All values below are estimates from a machine-learned model of what the named method would give, not calculations or measurements. Some random noise has been added.

In estimated r2SCAN meta-GGA, the separation energy per unit area (after relaxation, impurity kept on the side that minimizes the energy) associated with TiN(001)/C-terminated ζ-Fe2N-type W₂C(110) with 11.3 atoms/nm² of F between film and substrate (remark: not checked against measurements) is about 1.2 J/m2.
Based on estimated r²SCAN+rVV10, the relaxed work of separation (impurity left on the energetically preferred surface) for an interface holding Cr at an areal density of 4.2 nm^-2 between Al(111) and TiSi-terminated Mn5Si3-type Ti₅Si₃(0001) (remark: this method has passed no lab check, and failed one on pairs that react) is estimated at 3.0 J/m2.
The estimated r2SCAN meta-GGA value of the work of separation after relaxation for the Os(0001)/ZrO2-terminated cubic perovskite-type BaZrO₃(001) interface with N impurities at 1.3e15 cm⁻² (remark: not checked against measurements) is 0.05 J/m2.
In this work, the relaxed film-substrate work of separation for TiO₂(110) (rutile type) coated with Pd(001), with H at 0.14 monolayer coverage at the boundary (remark: this method failed a lab check: a work of adhesion's change between two substrates) at the estimated r²SCAN+rVV10 level is 1.35 J/m2.
For reference, the estimated r2SCAN meta-GGA relaxed work of separation (cost per unit area of detaching the film, with the impurity on the more favourable face) for the Sn(100)/Hf-terminated orthorhombic perovskite-type SrHfO₃(101) interface after the addition of H at a dose of 1.4e15 cm^-2 (remark: not checked against measurements) is 0.0 J/m2.
